Formula, Symmetry, System, Method, Remark, Result
cubic Sc2O3(110) covered by bcc Nb(110), -, -, ML-r²SCAN+rVV10 with HSE06 band edges, this method failed a lab check, φBn 1.3 eV
P3RuI4O19, C2/c, -, ML-HSE06, -, estimated E_gap 2.4 eV
CoMn2SiO4, P21, -, ML-r²SCAN+U+rVV10, -, me* 0.7 m_0
Fm-3m NdS(100) on P-4m2 InGaP2(112) [zincblende (110)], -, -, ML-r²SCAN+rVV10, this method failed a lab check, ideal work of separation (W_sep) 1.2 J/m²
amorphous Si31Sb2S52Se15, -, -, an ML model of a learned potential, -, ρ 2.0 g/cc
amorphous Se90Sc10 oxide, -, -, ML-r²SCAN+rVV10, a learned potential made the glass, ρ 4.1 g/cc
β-YSF(10-10) covered by cubic LaMg(100), -, -, ML-r²SCAN+rVV10, this method failed a lab check, ideal work of separation (W_sep) 1.0 J/m²
Y8Ti5P2Pt2S5, P-3m1, -, ML-r2SCAN, -, formation energy per atom -1.6 eV atom⁻¹
Cr, Im-3m, dilute Rh solute, ML-r2SCAN, -, solution enthalpy referenced to the pure solute element 0.2 eV
Si/Sr-doped GeO2 glass (12 cation % Si and 10 cation % Sr), -, -, ML-r²SCAN with HSE06's shift, a learned potential made the glass; this method failed a lab check, estimated band gap energy by the Tauc method 4.7 eV
monolayer BiOBr on Cu(100), -, -, ML-r²SCAN+rVV10 with HSE06 band edges, this method failed a lab check, φBn -0.5 eV
CuNi2Ra2, I-4m2, -, ML-r2SCAN, -, shear modulus 11 GPa